Rough figures, taken from calculations and perturbed at random.

For a solid solution of beryllium in iridium at a temperature of 900 K, the approximate r2SCAN ΔE_seg (deepest site) is -1.24 eV.
If approximate HSE06 with spin–orbit coupling is used for the interface of In0.375Al0.625As0.4375Sb0.5625 with Ga0.875Al0.125Sb on GaSb(001), the resulting valence-band offset (In0.375Al0.625As0.4375Sb0.5625 minus Al0.125Ga0.875Sb) is about -0.3 eV.
As for the vanadium–vacancy pair moving on the niobium sublattice in bcc columbium, the monovacancy formation energy with approximate r2SCAN comes out at about 2.61 eV.
Approximate r2SCAN | a nearest-neighbor Al(Ga)–N(O) pair in beta-gallium sesquioxide (C2/m, No. 12) | ΔE relative to the closest pair (lowest found, q = -1, d = 3.64 Å) | -0.1 eV
Approximate HSE06 with spin–orbit coupling | the interface of ZnSe0.125S0.875 with ZnS on ZnS(001) | conduction-band offset (ZnS minus ZnS0.875Se0.125) | -0.03 eV
Within the approximate r2SCAN approximation, the ΔE_seg (deepest site) for Ga in Mo at 700 K takes the value -0.87 eV.
Based on approximate r2SCAN, the (+/0) defect level above the top of the valence band for Si on Al's site next to Ti on Al's site in alpha-Al2O3 (R-3c) is estimated at about 5.0 eV.
For migration of the vanadium interstitial in θ-aluminum(III) oxide (2+ charge state, unpaired electrons: 3) (remark: r2SCAN's barrier changed by +0.36 eV from the smaller supercell to the larger, so it may not be converged in the cell's size; By the program's test, r2SCAN's top is a crossing of two electronic states, and not a smooth saddle), the upper bound on the migration barrier in the (2 0 -1) plane at the approximate r2SCAN level of theory is about 1.5 eV.
With exchange and correlation described by approximate HSE06, the binding energy of the complex (positive means attraction) for neutral pair from neutral constituents for a nearest-neighbor Na(Mg)–Sc(Mg) pair in rocksalt magnesium monoxide is 6.42 eV.
Evaluating the conduction-band offset (PtSe2 minus WS2) for PtSe2/WS2 bilayer with approximate r2SCAN+rVV10 with HSE06 band edges gives -0.07 eV.
System: a N(O) center in argutite (germanium(IV) oxide); functional: approximate HSE06; metastable (3+/2+) defect level above the top of the valence band: about 0.59 eV.
With exchange and correlation described by approximate r2SCAN, the substitutional impurity energy in the bulk of the silicon, referenced to the principal interfacial site for Si0.5Ge0.5 on (111) Si with P substitution for either Ge or Si at the interface (1.95 x 10^14 cm^-2) (remark: the alloy is an ordered stand-in) is -0.03 eV.
